Estimates, from a fitted model

Columns: ML-estimated index n; ML-estimated band gap [eV]; ML-estimated compression modulus [gigapascals]
BaInGaO₄ = 1.88, 3.57, 95
RbTiNO₅ = 1.83, 3.18, 53
Al2SiH0.09O3F3 = 1.54, 9.43, 118
Eu₂BrN = 2.42, 1.36, 50.1
Ni₃Bi₂(GeO₄)₃ = 2.05, 3.15, 94
Cd₀.₉₉Ca₀.₀₁F₂ = 1.57, 6.95, 100
Y3Ga5S12 = 2.42, 2.78, 61